crystal  space group  system  theory  work function [eV]
barium silicide Ba3Si5  Fdd2  (010) surface  ML-r2SCAN meta-GGA  2.60
Ni7Ag6 intermetallic  R-3m  (11-20) surface  ML-r2SCAN meta-GGA  4.34
scandium thallium phosphide Sc2TlP  R-3m  (21-34) surface  ML-r²SCAN+rVV10  3.66
cadmium copper phosphide CdCu2P2  I4/mmm  (103) surface  ML-r2SCAN meta-GGA  4.71
zirconium copper germanide Zr2CuGe4  Cmcm  (061) surface  ML-DFT-LDA  4.61
La2Co2Sn  C2/c  (102) surface  ML-r2SCAN meta-GGA  3.10
Y5Pd3 intermetallic  P6_3/mcm  (10-11) surface  ML-r2SCAN meta-GGA  3.11
Bi4GaSi3  P-43m  (100) surface  ML-r²SCAN+rVV10  4.23
gadolinium iron boride GdFe3B2  P6/mmm  (10-10) surface  ML-r2SCAN meta-GGA  3.43
Ge4AgHg3  Cmmm  (101) surface  ML-r2SCAN meta-GGA  4.37
hafnium nickel silicide Hf3Ni2Si3  Cmcm  (130) surface  ML-r2SCAN meta-GGA  4.24
iridium phosphide IrP  P6_3/mmc  (10-10) surface  ML-GGA-PBEsol  5.22